Crystal & Space group & Method & ω$_{p}$ [eV] \\
\hline
LaAgZnSn$_{2}$ & I-4m2, No. 119 & ML-r2SCAN meta-GGA & 3.36 \\
PrAlPd & P6$_{3}$/mmc, No. 194 & ML-r2SCAN meta-GGA & 4.32 \\
Y2Al4Fe6Pd3Pt24 & Pm & ML-r2SCAN meta-GGA & 2.83 \\
TiBi$_{3}$ & Cmcm, No. 63 & ML-r²SCAN+rVV10 & 3.33 \\
Hf$_{2}$TiPd & P4/mmm, No. 123 & ML-r2SCAN meta-GGA & 3.20 \\
Rh$_{6}$MgNi$_{2}$ & Immm, No. 71 & ML-r2SCAN meta-GGA & 3.81 \\
Sc$_{4}$BeGa$_{6}$Cu$_{17}$ & Amm2, No. 38 & ML-r2SCAN meta-GGA & 3.74 \\
Sc$_{3}$Cu$_{4}$Si$_{4}$ & Immm, No. 71 & ML-r²SCAN+rVV10 & 3.19 \\
GaZn2Mg & R-3m & ML-r2SCAN meta-GGA & 8.40 \\
Sc$_{28}$TaTi$_{7}$AlNi$_{13}$ & R-3m, No. 166 & ML-r2SCAN meta-GGA & 1.37 \\
Y$_{2}$Zn$_{4}$Cu$_{6}$O$_{9}$ & Pm, No. 6 & ML-r2SCAN meta-GGA & 1.76 \\
Mg2MoGa3 & Cmcm & ML-r2SCAN meta-GGA & 3.72 \\
Ti2Ag2C & R-3m & ML-r2SCAN meta-GGA & 3.85 \\
Ti4Ta2WMo2 & P-1 & ML-r2SCAN meta-GGA & 3.81 \\
KY$_{2}$Ti$_{2}$O$_{5}$Ta$_{2}$ & P4/mmm, No. 123 & ML-r2SCAN meta-GGA & 3.01 \\
Mn$_{2}$W$_{2}$Ge$_{2}$C & C2/m, No. 12 & ML-r2SCAN meta-GGA & 2.85 \\
NpGa3 & Pm-3m & ML-r2SCAN meta-GGA & 4.43 \\
Ba$_{2}$Zr$_{2}$AlSn$_{3}$ & Imm2, No. 44 & ML-r2SCAN meta-GGA & 1.89 \\
Sc$_{4}$RuAl & P4/mmm, No. 123 & ML-r2SCAN meta-GGA & 2.79 \\
Rh$_{5}$Zn$_{4}$Ga & P4/mmm, No. 123 & ML-r2SCAN meta-GGA & 6.27 \\
Sb$_{3}$Se & Cmmm, No. 65 & ML-r2SCAN meta-GGA & 8.27 \\
Ti$_{2}$Re$_{3}$W$_{3}$ & Immm, No. 71 & ML-r2SCAN meta-GGA & 5.05 \\
Mg$_{5}$Cu$_{6}$Ag$_{3}$GeRh & P3, No. 143 & ML-r2SCAN meta-GGA & 4.99 \\
Ca$_{2}$H$_{3}$CuAs$_{4}$ & P-4m2, No. 115 & ML-r2SCAN meta-GGA & 4.75 \\
Zr$_{2}$TiCo$_{3}$ & P-4m2, No. 115 & ML-r2SCAN meta-GGA & 3.77 \\
CeTaZn$_{8}$Co$_{2}$ & Fm-3m, No. 225 & ML-r2SCAN meta-GGA & 2.09 \\
TlZr$_{4}$Te$_{5}$ & P6$_{3}$/mmc, No. 194 & ML-r²SCAN+rVV10 & 2.28 \\
Sc$_{5}$Sb$_{2}$Te$_{2}$ & Cmce, No. 64 & ML-r2SCAN meta-GGA & 1.68 \\
Mn11Ga6Ni2Pd & P4mm & ML-r2SCAN meta-GGA & 3.01 \\
Pt$_{3}$GaGe$_{5}$ & P-6m2, No. 187 & ML-r2SCAN meta-GGA & 5.18 \\
alpha-Mn-type Zr$_{5}$Re$_{24}$ & - & ML-r2SCAN meta-GGA & 1.75 \\
TaRhGa & Pm-3m, No. 221 & ML-r2SCAN meta-GGA & 5.21 \\